amorphous Co34P46Cr10W10 by ML-r²SCAN (remark: a learned potential made the glass) -> formation energy -0.2 eV/atom